{"compound": "Ge15H9BrClN2O3Re", "space_group": "No. 2", "method": "ML-HSE06 hybrid DFT", "estimated E_gap [eV]": 1.8}
{"compound": "rhombohedral Bi2Se3(0001)/orthorhombic CsPbBr3(010) heterojunction", "method": "ML-r2SCAN+rVV10 with HSE06 band edges", "valence band offset of Bi2Se3 with respect to CsPbBr3 [eV]": -0.3}
{"compound": "In2GaP3", "space_group": "I-4m2", "system": "interstitial Ga", "method": "ML-r2SCAN with HSE06 band edges", "remark": "further charges may be stable", "transition level ε(+/0) measured from the VBM [eV]": 1.6}
{"compound": "In2Bi", "space_group": "No. 63", "method": "ML-DFT (PBEsol)", "formation energy per atom [eV/atom]": 0.0}
{"compound": "Mg2InMoO6", "space_group": "No. 14", "method": "ML-r2SCAN+U and HSE06", "optical permittivity ε_opt": 4.6}
{"compound": "a-(La2O3)0.647(MgO)0.168(HfO2)0.151(Al2O3)0.034", "method": "ML-r2SCAN+rVV10", "remark": "a learned potential made the glass", "formation energy [eV/atom]": -3.6}
{"compound": "C6H14Se2N2O8S4Mg", "space_group": "No. 4", "method": "ML-r2SCAN+rVV10", "me* [m_e]": 6}
{"compound": "Pd3SiBi(001) surface", "space_group": "No. 62", "method": "ML-RPBE", "hydrogen adsorption energy calculated with the RPBE functional [eV]": 0.0}
{"compound": "fcc copper", "system": "antimony dissolved at low concentration", "method": "ML-r2SCAN meta-GGA", "enthalpy of dissolution of the solute from its elemental form [eV]": 0.9}
{"compound": "calcium orthovanadate(02-21) surface", "space_group": "No. 166", "method": "ML-r2SCAN meta-GGA", "ionisation energy [eV]": 6.8}
{"compound": "crystalline ScNb gate electrode on amorphous HfSiO4", "method": "ML-r2SCAN meta-GGA", "remark": "a learned potential made the glass; this method failed a lab check", "effective work function of the metal on the dielectric [eV]": 3.8}
{"compound": "PbTi0.75Hf0.25O3/PbSnO3 heterojunction, strained to SrTiO3 (001)", "method": "an ML model of a dielectric-dependent hybrid+SOC", "remark": "this method failed a lab check", "conduction band offset of PbSnO3 with respect to PbHf0.25Ti0.75O3 [eV]": 0.3}
{"compound": "Ga0.8125Al0.1875As/In0.625Al0.125Ga0.25As0.5P0.5 heterojunction, strained to GaAs (110)", "method": "ML-HSE06+SOC", "remark": "this method failed a lab check", "conduction band offset of In0.625Al0.125Ga0.25As0.5P0.5 with respect to Al0.1875Ga0.8125As [eV]": -0.2}
{"compound": "La4Hf2AgPd12", "space_group": "No. 8", "method": "ML-r2SCAN meta-GGA", "Drude plasma frequency [eV]": 2.9}
{"compound": "alpha-magnesium nitride", "system": "Na_{Mg}", "method": "ML-HSE06 hybrid DFT", "remark": "further charges may be stable", "transition level ε(+/0) measured from the VBM [eV]": 0.2}
{"compound": "La6In2O", "space_group": "Fm-3m", "method": "ML-r2SCAN meta-GGA", "shear modulus [GPa]": 24}
{"compound": "SrVHTeO6", "space_group": "No. 14", "system": "temperature: 300", "method": "ML-r2SCAN+rVV10", "isotropic average of the lattice thermal conductivity tensor at 300 K without isotopic disorder (phonon Boltzmann equation, r2SCAN meta-GGA) [W/m·K]": 1.8}
{"compound": "SrAu2S2", "space_group": "I41/amd", "method": "ML-r2SCAN and r2SCAN+rVV10", "optical permittivity ε_opt": 6.5}
{"compound": "cubic HfO2(110) grown on cubic Ag2O(110)", "method": "ML-r2SCAN+rVV10", "remark": "this method failed a lab check", "ideal work of separation (W_sep) [J/m^2]": 1.8}
{"compound": "NbB2/GaN(000-1) metal-semiconductor junction", "method": "ML-r2SCAN with HSE06 band edges", "remark": "this method failed a lab check", "electron Schottky barrier [eV]": 0.9}
{"compound": "Ca2LaTaO6(21-31) surface", "space_group": "No. 146", "system": "from the bulk band edges", "method": "ML-r2SCAN meta-GGA", "ionisation energy [eV]": 5.5}
{"compound": "Pb gate electrode on amorphous HfSiO4", "method": "ML-r2SCAN meta-GGA", "remark": "a learned potential made the glass; this method failed a lab check", "effective work function of the metal on the dielectric [eV]": 4.2}
{"compound": "BaCaPdAl(11-20) surface", "space_group": "No. 160", "method": "ML-r2SCAN+rVV10", "surface energy σ [J/m^2]": 0.6}
{"compound": "Rh3Ta gate electrode on amorphous Al2O3, with 4.5 O/nm² at the interface", "method": "ML-r2SCAN meta-GGA", "remark": "a learned potential made the glass", "unrelaxed work of adhesion [J/m^2]": 2.5}